Calculated results with some random noise added

{"compound": "monoclinic HfO2", "space_group": "P21/c", "system": "Ti on the Hf sublattice next to the N-on-O substitution", "method": "approximate HSE06", "position of the -2/-3 level above the VBM [eV]": 5.68}
{"compound": "3C-SiC", "system": "missing C atom", "method": "approximate HSE06", "transition level above valence band (+2/+1) [eV]": 1.85}